Surrogate-model predictions

{"formula": "SiC", "sg": "P63mc", "case": "interstitial nickel diffusion, 4H, charge +1", "xc": "surrogate HSE06", "long-range migration barrier [eV]": 1.59}
{"formula": "LaAlO3", "sg": "R-3c", "case": "Sn migration by the interstitial mechanism, rhombohedral, charge +2", "xc": "surrogate HSE06", "activation energy for migration [eV]": 1.53}